To the reader: each result here is what a machine-learned model estimates the named functional would give, not a calculation or measurement. Some random noise has been added.

With ML-predicted r2SCAN, the segregation energy (dopant energy at the best interface site minus that inside the semiconductor) for the LaC2 (relaxed from COD 4124622)/Si(001) heterointerface hosting the Cl_i defect (remark: an idealized interface) is -5.26 eV.
What does ML-predicted r2SCAN give for the dopant segregation energy (best interface site relative to the semiconductor interior, negative if the interface is preferred) of B at a site normally held by Ge at the boundary between Ge(110) and a film of Li (remark: an idealized interface)? -0.63 eV.
This section concerns the Pt(111)/ZrO2(210) (polar orthorhombic hafnia structure) interface with N at 0.62 monolayer coverage (remark: this method failed a lab check: a work of adhesion's change between two substrates), whose work of separation (relaxed, with the impurity staying on whichever surface gives the lower energy) in ML-predicted r2SCAN+rVV10 is about 0.3 J/m2.
For reference, the ML-predicted r2SCAN+rVV10 work of adhesion (energy per area to part the interface into relaxed surfaces, leaving the impurity where the energy is lower) for the Os(0001)/RuSi(110) (caesium chloride structure) junction incorporating 7.2 atoms of H per square nanometre (remark: this method has passed no lab check, and failed one on pairs that react) is 3.3 J/m2.
If ML-predicted HSE06 is used for a complex of interstitial Al and the Sb_O substitutional defect at nearest-neighbour separation in hafnon, HfSiO4, the resulting neutral complex binding energy is 3.7 eV.
If you need the pair stabilization energy (energy saved by combining two neutral defects into a neutral complex) for the first-neighbour pair formed by one Na atom in an interstitial position and the Li-on-Si substitution in Si (Fd-3m), ML-predicted HSE06 gives 2.0 eV.
ML-predicted HSE06 pairing energy (isolated neutral defects minus neutral pair, positive if bound) for a single Te atom replacing O in the first coordination shell of the O vacancy in Ga2O3 (C2/m): about -0.8 eV.
Note that the ML-predicted r2SCAN segregation energy (best interface site versus semiconductor bulk, negative values favour pile-up) for the S_i defect placed at the Yb-on-SiGe(110) interface (remark: an idealized interface) is -5.69 eV.
As for Au(001) on FeSi-type CoSi(110) with H impurities at 8.6e14 cm⁻² between them (remark: not checked against measurements), the work of separation with ML-predicted r2SCAN comes out at 1.45 J/m2.
The table lists the ML-predicted r2SCAN segregation energy (minimum dopant energy over interface sites minus its energy within the semiconductor) for N at a site normally held by Si at the interface between amorphous SiO2 and Si(001) (remark: an idealized interface; a learned potential made the glass) as about -1.71 eV.
Our ML-predicted r2SCAN estimate of the relaxed work of adhesion for Au(111) on NbSi2(11-21) (C40 structure) with a sheet density of 4.3e14 F atoms per cm² trapped beneath the film (remark: not checked against measurements) is about 0.86 J/m².
